## C12H7FeNO3S3 (P21)
ML-r2SCAN+rVV10 results
valence-band hole effective mass: 13.9 mₑ

## NaPd2AsS4 (I222)
ML-r2SCAN results
valence-band hole effective mass: 1.35 mₑ

## triclinic FrNa2TaGeSe7 (P-1, #2)
ML-r2SCAN+rVV10 results
valence-band hole effective mass: 3.05 mₑ

## monoclinic K2CdPt2O6 (C2/m, #12)
ML-r2SCAN results
valence-band hole effective mass: 3.4 mₑ

## rhombohedral MgSb2GeO6 (R3, #146)
ML-r2SCAN results
valence-band hole effective mass: 1.54 mₑ

## monoclinic MnSn5Br12 (C2/m, #12)
ML-r2SCAN+U+rVV10 results
valence-band hole effective mass: 2.02 mₑ

## cubic K4LaPrSb6O20 (P23, #195)
ML-r2SCAN+U results
valence-band hole effective mass: 10.6 mₑ

## BeCrP2S6 (P21/c)
ML-r2SCAN+rVV10 results
valence-band hole effective mass: 4.8 mₑ

## C10H10CuCl6O6 (P-1)
ML-r2SCAN+rVV10 results
valence-band hole effective mass: 14.8 mₑ

## monoclinic Cs11Pu3TiTlBr24 (C2, #5)
ML-r2SCAN+U+rVV10 results
valence-band hole effective mass: 20.6 mₑ

## Sr3CaMn6O16 (R-3m)
ML-r2SCAN+U results
valence-band hole effective mass: 4.5 mₑ

## monoclinic Sr5Ta2O9(O2) (C2/c, #15)
ML-r2SCAN results
valence-band hole effective mass: 5.8 mₑ

## tetragonal CsRb3Cl4O16 (I4_1/amd, #141)
ML-r2SCAN results
valence-band hole effective mass: 22.9 mₑ

## Ba3As2O (Fmmm)
ML-r2SCAN+rVV10 results
valence-band hole effective mass: 0.66 mₑ

## tetragonal H3C3BrCl2O3 (P4_1, #76)
ML-r2SCAN+rVV10 results
valence-band hole effective mass: 8.2 mₑ

## FrYCdCl6 (P312)
ML-r2SCAN+rVV10 results
valence-band hole effective mass: 8.3 mₑ

## Ca16MgCd7Cl48 (P-3)
ML-r2SCAN+rVV10 results
valence-band hole effective mass: 10.6 mₑ

## Cu2MgSi4O12 (P-4m2)
ML-r2SCAN results
valence-band hole effective mass: 4.5 mₑ

## LiMgIrH6 (P-31c)
ML-r2SCAN results
valence-band hole effective mass: 2.51 mₑ

## rhombohedral Rb4ZnP2 (R-3m, #166)
ML-r2SCAN+rVV10, averaged at 300 K results
average effective mass of holes: 3.11 mₑ

## tetragonal CaTlBiO4 (I4mm, #107)
ML-r2SCAN results
valence-band hole effective mass: 1.00 mₑ

## orthorhombic Sr7NbSn2N9 (Fdd2, #43)
ML-r2SCAN results
valence-band hole effective mass: 4.8 mₑ

## orthorhombic BaCo2Te2As3O17 (P2_12_12_1, #19)
ML-r2SCAN+U results
valence-band hole effective mass: 28.5 mₑ

## C3H3Br2Co2Ge3 (P63mc)
ML-r2SCAN+rVV10 results
valence-band hole effective mass: 3.5 mₑ